Machine-learning estimates, not calculations

1. monoclinic HfO2, Hf occupying one O site and the Ni_i defect on neighbouring sites: ML-estimated HSE06 (remark: shallow levels aren't counted) transition level above valence band (+4/+2) 3.05 eV